Machine-learning estimates, not calculations

[estimated r2SCAN+rVV10] Fm-3m LaBi(100) on P63/mmc La(0001): work per unit area to separate the interface into two free surfaces = 1.51 J/m2
[estimated r2SCAN+rVV10] cubic HoTl (110) grown on hexagonal HfB2 (0001): work per unit area to separate the interface into two free surfaces = 3.52 J/m2
[estimated r2SCAN+rVV10] Ni(111) on Na2O(111) (antifluorite structure) (remark: this method failed a lab check: a work of adhesion's change between two substrates): reversible work per unit area to separate the interface into two free surfaces = 0.64 J/m2
[estimated r2SCAN+rVV10] cubic TbZn (111) grown on W (110) [Im-3m]: work per unit area to separate the interface into two free surfaces = 3.65 J/m2
[estimated r2SCAN+rVV10] orthorhombic PtSi (101) grown on cubic YPt3 (110): work per unit area to separate the interface into two free surfaces = 4.01 J/m2
[estimated r2SCAN+rVV10] cubic TiN (100) grown on cubic PbSe (100) (remark: this method failed a lab check: work of separation): work per unit area to separate the interface into two free surfaces = 0.85 J/m2
[estimated r2SCAN+rVV10] hexagonal Lu (0001) grown on hexagonal Ti (10-10): work per unit area to separate the interface into two free surfaces = 3.45 J/m2
[estimated r2SCAN+rVV10] Pt (001) deposited on MgTiO3 (0001) (remark: this method failed a lab check: a work of adhesion's change between two substrates): reversible work per unit area to separate the interface into two free surfaces = 1.05 J/m2
[estimated r2SCAN+rVV10] orthorhombic NiSi (001) grown on tetragonal MoO2 (101): work per unit area to separate the interface into two free surfaces = 2.36 J/m2
[estimated r2SCAN+rVV10] Fm-3m ZrN(100) on P6/mmm SrAg5(10-10): work per unit area to separate the interface into two free surfaces = 1.51 J/m2
[estimated r2SCAN+rVV10] cubic CoSi2 (111) grown on cubic KCl (100) (remark: this method failed a lab check: work of separation): work per unit area to separate the interface into two free surfaces = 0.39 J/m2
[estimated r2SCAN+rVV10] W (110) [Im-3m] grown on cubic RbCaF3 (110) (remark: this method failed a lab check: work of separation): work per unit area to separate the interface into two free surfaces = 0.86 J/m2
[estimated r2SCAN+rVV10] hexagonal ScB2 (10-11) grown on cubic CdF2 (110) (remark: this method failed a lab check: work of separation): work per unit area to separate the interface into two free surfaces = 2.08 J/m2
[estimated r2SCAN+rVV10] Pm-3m LaB6(111) on Fm-3m Na2Te(110) (remark: this method failed a lab check: work of separation): work per unit area to separate the interface into two free surfaces = 0.65 J/m2
[estimated r2SCAN+rVV10] Pbcn Mo2C(111) on Fm-3m KI(100) (remark: this method failed a lab check: work of separation): work per unit area to separate the interface into two free surfaces = 0.75 J/m2
[estimated r2SCAN+rVV10] I41md NbAs(001) on Fm-3m PbF2(111) (remark: this method failed a lab check: work of separation): work per unit area to separate the interface into two free surfaces = 1.27 J/m2
[estimated r2SCAN+rVV10] tetragonal CuAu (001) grown on cubic CuCl (110) (remark: this method failed a lab check: work of separation): work per unit area to separate the interface into two free surfaces = 1.53 J/m2
[estimated r2SCAN+rVV10] tetragonal CuAl2 (110) grown on orthorhombic TiGe2 (111): work per unit area to separate the interface into two free surfaces = 1.97 J/m2
[estimated r2SCAN+rVV10] cubic BP (100) grown on rhombohedral Ba2PCl (10-14): work per unit area to separate the interface into two free surfaces = 1.84 J/m2
[estimated r2SCAN+rVV10] orthorhombic TaB (010) grown on trigonal SiTe2 (0001): work per unit area to separate the interface into two free surfaces = 3.53 J/m2
[estimated r2SCAN+rVV10] cubic NiMnSb (100) grown on cubic Fe3Al (110): work per unit area to separate the interface into two free surfaces = 3.25 J/m2
[estimated r2SCAN+rVV10] cubic Al (100) grown on monoclinic Ga2Se3 (010) (remark: this method failed a lab check: work of separation): work per unit area to separate the interface into two free surfaces = 0.82 J/m2
[estimated r2SCAN+rVV10] cubic CaF2 (111) grown on rhombohedral KErTe2 (0001): work per unit area to separate the interface into two free surfaces = 0.22 J/m2
[estimated r2SCAN+rVV10] cubic KH (110) grown on tetragonal ZnIn2Se4 (001): work per unit area to separate the interface into two free surfaces = 1.28 J/m2